A fitted model's guesses for known or invented materials

Q: What does ML-r2SCAN give for the monoclinic SmAcBe2O5 (001) surface [C2]?
A: The specific surface energy is 1.24 J/m2.

Task: estimate the ML-r2SCAN result for the (10-11) surface of Zr4W3 [P6/mmm].
Answer: specific surface energy 2.29 J/m2

Q: What does ML-r2SCAN give for the cubic FeRuMnGe (331) surface [F-43m]?
A: The specific surface energy is 1.90 J/m2.

Task: estimate the ML-PBEsol result for the tetragonal Hf6TiGaSbC5 (112) surface [I-4m2].
Answer: specific surface energy 2.00 J/m2

Q: What does ML-r2SCAN give for the (101) surface of UFe4Ag8 [I4/mmm]?
A: The specific surface energy is 1.23 J/m2.

Q: What does ML-r2SCAN give for the trigonal ZrCu2P2 (0001) surface [P-3m1]?
A: The specific surface energy is 0.70 J/m2.

Q: What does ML-r2SCAN give for the monoclinic HfNi2Nb2W12Os2 (601) surface [C2/m]?
A: The specific surface energy is 3.20 J/m2.

Task: estimate the ML-r2SCAN result for the cubic CuCo5S8 (211) surface [F-43m].
Answer: specific surface energy 1.02 J/m2

Q: What does ML-r2SCAN give for the trigonal NaDyS2 (10-13) surface [P-3m1]?
A: The specific surface energy is 0.61 J/m2.

Q: What does ML-PBEsol give for the monoclinic InZr2S4 (102) surface [P2/m]?
A: The specific surface energy is 0.34 J/m2.

Task: estimate the ML-r²SCAN+rVV10 result for the (10-11) surface of CoPd [P63/mmc].
Answer: specific surface energy 2.14 J/m2

Task: estimate the ML-r2SCAN result for the tetragonal Mg2Hf4TiNbN8 (103) surface [I4/mmm].
Answer: specific surface energy 1.93 J/m2

Q: What does ML-r2SCAN give for the orthorhombic EuMgCa (101) surface [Pnma]?
A: The specific surface energy is 0.58 J/m2.

Q: What does ML-r2SCAN give for the cubic Cs6MgI8 (111) surface [Fm-3m]?
A: The specific surface energy is 0.08 J/m2.

Q: What does ML-r2SCAN give for the orthorhombic Ca12Zn5In (012) surface [Immm]?
A: The specific surface energy is 0.63 J/m2.

Q: What does ML-r2SCAN give for the hexagonal Y9V4B25C3 (21-31) surface [P-62m]?
A: The specific surface energy is 2.35 J/m2.